These calculated values have been blurred a little, so none is exact

Within approximate HSE06, Sc at a Hf site in baddeleyite-type HfO2 (remark: the host may rearrange around Sc_Hf(+1)) is found to have a location of ε(+1/0) above the valence band edge of 0.17 eV.

A complex of As in place of one Si atom and an As_Si substitution in α-quartz SiO2 was studied in approximate HSE06 (remark: the host may rearrange around As_Si–As_Si(0); the host may rearrange around As_Si–As_Si(-2)), where its thermodynamic charge transition level (0/-2) from the valence band equals 4.68 eV.